Estimated by a model fitted to DFT

formula	theory	remark	work of separation [J m⁻²]
Cmcm HfGe2(010)/Fd-3m Ti2C(100) interface	estimated r2SCAN+rVV10	-	2.84
I4/mcm Pt3Ge(101)/C2/c Nb2O5(100) interface	estimated r2SCAN+rVV10	this method failed a lab check: work of separation	1.03
P6/mmm YCo5(0001) on Pm-3m LaPd3(100)	estimated r2SCAN+rVV10	-	3.59
I4/mmm MoSi2(110)/R-3m Sr3P2O8(0001) interface	estimated r2SCAN+rVV10	this method failed a lab check: work of separation	0.63
C-terminated W2C(110) (ζ-Fe2N type) with a Zn(0001) overlayer	estimated r2SCAN+rVV10	this method has passed no lab check, and failed one on pairs that react	1.96
P42/ncm AuBr(001) on P-3m1 CaMg2Sb2(0001)	estimated r2SCAN+rVV10	-	0.37
Pm-3m HoRh(100)/Pm-3m YMg(110) interface	estimated r2SCAN+rVV10	-	3.32
ZrN(001) (rock salt type) with a Sr(001) overlayer	estimated r2SCAN+rVV10	this method has passed no lab check, and failed one on pairs that react	0.93
Cmcm ZrSi(111)/Pnma Ni3B(001) interface	estimated r2SCAN+rVV10	-	3.71
P2_13 CoSi(110)/Pm-3m TbMg(110) interface	estimated r2SCAN+rVV10	-	2.81
Fm-3m PtIn2(111)/R-3m NiCl2(0001) interface	estimated r2SCAN+rVV10	this method failed a lab check: work of separation	0.31
P-4m2 AlGaAs2(100) [zincblende (110)]/Fm-3m Li2Te(111) interface	estimated r2SCAN+rVV10	-	0.45
Pnma NiGe(001)/Im-3m Na(110) interface	estimated r2SCAN+rVV10	-	1.33
P4/mmm MnAl(201)/R-3m B6O(01-12) interface	estimated r2SCAN+rVV10	this method failed a lab check: work of separation	2.92
C2/m Ga2O3(100)/Pnnm PtO2(100) interface	estimated r2SCAN+rVV10	-	1.98
P-4m2 HgCdTe2(100) [zincblende (110)]/Pnma SrHfO3(001) interface	estimated r2SCAN+rVV10	-	0.66
Fm-3m PtIn2(110) on Im-3m W(110)	estimated r2SCAN+rVV10	-	3.68
P6_3/mcm Ta5N6(0001)/Fm-3m HfB12(111) interface	estimated r2SCAN+rVV10	-	4.24
C2/m TiO(20-1) on Fm-3m BaO(100)	estimated r2SCAN+rVV10	this method failed a lab check: work of separation	1.4
P6/mmm YSi2(10-10)/C2/m Al2O3(100) interface	estimated r2SCAN+rVV10	this method failed a lab check: work of separation	0.42
Pm-3m ThRh3(111)/I4_1/amd TbPO4(110) interface	estimated r2SCAN+rVV10	this method failed a lab check: work of separation	1.53
Fd-3m LuIr2(110) on P4/mmm MnIr(112)	estimated r2SCAN+rVV10	-	5.03
P-3m1 La2O3(0001)/Fm-3m CdF2(111) interface	estimated r2SCAN+rVV10	-	1.33
P6_3/mcm Hf5Al3N(10-10)/Pbam Ru5Si3(110) interface	estimated r2SCAN+rVV10	-	4.16
Fm-3m Co2MnAl(111)/I4/mcm Zr2Ni(211) interface	estimated r2SCAN+rVV10	-	4.42
I4_1/amd YSi2(001)/Fm-3m ScSb(100) interface	estimated r2SCAN+rVV10	-	0.98
Fm-3m Cs2ZrCl6(110)/R-3c Ba3W2O9(01-12) interface	estimated r2SCAN+rVV10	-	0.25
Fm-3m Al(100)/I-42d AgAlS2(101) interface	estimated r2SCAN+rVV10	this method failed a lab check: work of separation	1.33
Pm-3n Mo3Ge(111) on R-3m Bi(0001)	estimated r2SCAN+rVV10	-	2.23
Pm-3m ZrIr3(100)/Fm-3m Co2MnSi(211) interface	estimated r2SCAN+rVV10	-	4.86
P6_3/mmc AuSn(10-10)/Pm-3m VTc(111) interface	estimated r2SCAN+rVV10	-	3.07
I4_1/amd Mo2N(100)/P6_3/mmc Zr3Al3C5(0001) interface	estimated r2SCAN+rVV10	-	2.92